According to ML-r²SCAN, crystalline Zr3WC4 on amorphous HfO2 (remark: a learned potential made the glass) has a work per unit area to separate the interface without relaxation of 1.79 J/m².
At the ML-r²SCAN level, the amorphous Al₂O₃/AgPt interface, interfacial oxygen 2 nm⁻² (remark: a learned potential made the glass) shows a work per unit area to separate the interface without relaxation of 1.70 J/m².
According to ML-r²SCAN, the amorphous Al₂O₃/TiW interface (remark: a learned potential made the glass) has a work per unit area to separate the interface without relaxation of 3.50 J/m².
According to ML-r²SCAN, the amorphous Al₂O₃/largely disordered CrNb interface, interfacial oxygen 4.5 nm⁻² (remark: a learned potential made the glass) has a work per unit area to separate the interface without relaxation of 2.43 J/m².
At the ML-r²SCAN level, the amorphous SiO₂/crystalline Zr₃NbN₄ interface (remark: a learned potential made the glass) shows a work per unit area to separate the interface without relaxation of 1.16 J/m².
At the ML-r²SCAN level, the amorphous Al₂O₃/Zr₃W interface (remark: a learned potential made the glass) shows a work per unit area to separate the interface without relaxation of 3.58 J/m².
At the ML-r²SCAN level, the amorphous HfO₂/OsHf interface, interfacial oxygen 7 nm⁻² (remark: a learned potential made the glass) shows a work per unit area to separate the interface without relaxation of 3.61 J/m².
At the ML-r²SCAN level, AlRu on amorphous Al2O3 (remark: a learned potential made the glass) shows a work per unit area to separate the interface without relaxation of 1.95 J/m².
According to ML-r²SCAN, the amorphous ZrO₂/Hf₃Rh interface (remark: a learned potential made the glass) has a work per unit area to separate the interface without relaxation of 4.22 J/m².
According to ML-r²SCAN, the amorphous HfSiO₄/AuW interface (remark: a learned potential made the glass) has a work per unit area to separate the interface without relaxation of 0.44 J/m².
According to ML-r²SCAN, Al3Au on amorphous ZrO2 (remark: a learned potential made the glass) has a work per unit area to separate the interface without relaxation of 2.16 J/m².
According to ML-r²SCAN, the amorphous ZrO₂/largely disordered Au₃Al interface, interfacial oxygen 7 nm⁻² (remark: a learned potential made the glass) has a work per unit area to separate the interface without relaxation of 4.45 J/m².
At the ML-r²SCAN level, Ta3Ni on amorphous HfSiO4 (remark: a learned potential made the glass) shows a work per unit area to separate the interface without relaxation of 2.08 J/m².
At the ML-r²SCAN level, the amorphous HfO₂/Tl₃Ni interface, interfacial oxygen 4.5 nm⁻² (remark: a learned potential made the glass) shows a work per unit area to separate the interface without relaxation of 1.95 J/m².
At the ML-r²SCAN level, the amorphous Al₂O₃/Nb₃Hf interface (remark: a learned potential made the glass) shows a work per unit area to separate the interface without relaxation of 3.20 J/m².
According to ML-r²SCAN, the amorphous ZrO₂/PbTi interface (remark: a learned potential made the glass) has a work per unit area to separate the interface without relaxation of 1.44 J/m².
At the ML-r²SCAN level, Zr3Mg on amorphous Al2O3 (remark: a learned potential made the glass) shows a work per unit area to separate the interface without relaxation of 2.35 J/m².
According to ML-r²SCAN, the amorphous HfO₂/Pt₃Ir interface, interfacial oxygen 2 nm⁻² (remark: a learned potential made the glass) has a work per unit area to separate the interface without relaxation of 1.97 J/m².
At the ML-r²SCAN level, the amorphous ZrO₂/largely disordered CaCd interface (remark: a learned potential made the glass) shows a work per unit area to separate the interface without relaxation of 3.20 J/m².
According to ML-r²SCAN, the amorphous SiO₂/Ta₃Ag interface (remark: a learned potential made the glass) has a work per unit area to separate the interface without relaxation of 1.09 J/m².
At the ML-r²SCAN level, the amorphous ZrO₂/crystalline HfTiC₂ interface (remark: a learned potential made the glass) shows a work per unit area to separate the interface without relaxation of 2.05 J/m².
At the ML-r²SCAN level, largely disordered PbTa on amorphous ZrO2 (remark: a learned potential made the glass) shows a work per unit area to separate the interface without relaxation of 1.12 J/m².
At the ML-r²SCAN level, Ba3Sn on amorphous HfO2 (remark: a learned potential made the glass) shows a work per unit area to separate the interface without relaxation of 2.34 J/m².
According to ML-r²SCAN, Hf3Al on amorphous Al2O3 (remark: a learned potential made the glass) has a work per unit area to separate the interface without relaxation of 3.04 J/m².
According to ML-r²SCAN, largely disordered Zn3Ca on amorphous HfO2 (remark: a learned potential made the glass) has a work per unit area to separate the interface without relaxation of 2.47 J/m².
According to ML-r²SCAN, the amorphous Al₂O₃/AlZn interface (remark: a learned potential made the glass) has a work per unit area to separate the interface without relaxation of 1.41 J/m².
According to ML-r²SCAN, the amorphous HfO₂/crystalline HfN interface, interfacial oxygen 2 nm⁻² (remark: a learned potential made the glass) has a work per unit area to separate the interface without relaxation of 4.54 J/m².
At the ML-r²SCAN level, In3Ga on amorphous ZrO2 (remark: a learned potential made the glass) shows a work per unit area to separate the interface without relaxation of 0.53 J/m².
At the ML-r²SCAN level, Fe3Cd on amorphous SiO2 (remark: a learned potential made the glass) shows a work per unit area to separate the interface without relaxation of 0.41 J/m².
At the ML-r²SCAN level, the amorphous ZrO₂/PbTl interface (remark: a learned potential made the glass) shows a work per unit area to separate the interface without relaxation of 0.25 J/m².
At the ML-r²SCAN level, the amorphous ZrO₂/Tc₃V interface (remark: a learned potential made the glass) shows a work per unit area to separate the interface without relaxation of 2.92 J/m².
At the ML-r²SCAN level, the amorphous ZrO₂/Nb₃Hf interface (remark: a learned potential made the glass) shows a work per unit area to separate the interface without relaxation of 3.68 J/m².